- indium tantalum nitride (InTa4N3) in P63/mmc, no. 194: ML-r2SCAN mean linear CTE at room temperature 6.5 10⁻⁶/K
- CaIn2Bi3 intermetallic in C2/c, no. 15: ML-r2SCAN mean linear CTE at room temperature 21.2 10⁻⁶/K
- Sm4AgGa6Al6 intermetallic in Im-3m, no. 229: ML-r2SCAN, quasi-harmonic to first order mean linear thermal expansion coefficient at room temperature from r2SCAN 14.6 10⁻⁶/K
- yttrium orthovanadate in I41/amd, no. 141: ML-r2SCAN mean linear CTE at room temperature 3.7 10⁻⁶/K
- yttrium copper phosphide (Y2Cu4P5) in I4/mmm, no. 139: ML-r2SCAN, quasi-harmonic to first order mean linear thermal expansion coefficient at room temperature from r2SCAN 14.7 10⁻⁶/K
- BCa2F8K in I4/mmm, no. 139: ML-r2SCAN, quasi-harmonic to first order mean linear thermal expansion coefficient at room temperature from r2SCAN 21.8 10⁻⁶/K
- calcium cadmium scandium oxide (Ca3CdSc4O10) in Pca21, no. 29: ML-r2SCAN, quasi-harmonic to first order mean linear thermal expansion coefficient at room temperature from r2SCAN 9.8 10⁻⁶/K
- magnesium zirconium nitride (MgZrN2) in I41/amd, no. 141: ML-r2SCAN, quasi-harmonic to first order mean linear thermal expansion coefficient at room temperature from r2SCAN 9.3 10⁻⁶/K
- Sc10Ni2Ge3N7 in P-4m2: ML-r2SCAN, quasi-harmonic to first order mean linear thermal expansion coefficient at room temperature from r2SCAN 9.0 10⁻⁶/K
- Hf3TiCr4Sb4 in F-43m: ML-r2SCAN mean linear CTE at room temperature 9.8 10⁻⁶/K
- titanium cobalt antimonide in F-43m, no. 216: ML-r2SCAN mean linear CTE at room temperature 7.9 10⁻⁶/K
- Mn2GeBi in P4/nmm: ML-r2SCAN, quasi-harmonic to first order mean linear thermal expansion coefficient at room temperature from r2SCAN 18.6 10⁻⁶/K
- TeBe3N4 in Cm: ML-r2SCAN mean linear CTE at room temperature 5.3 10⁻⁶/K
- zirconium indium carbide (Zr3InC) in Cmcm, no. 63: ML-r2SCAN mean linear CTE at room temperature 7.1 10⁻⁶/K
- MnO2 in P42/mnm: ML-r2SCAN mean linear CTE at room temperature 4.5 10⁻⁶/K
- cobalt nickel silver nitride (CoNi2AgN) in P4/mmm, no. 123: ML-r2SCAN, quasi-harmonic to first order mean linear thermal expansion coefficient at room temperature from r2SCAN 11.5 10⁻⁶/K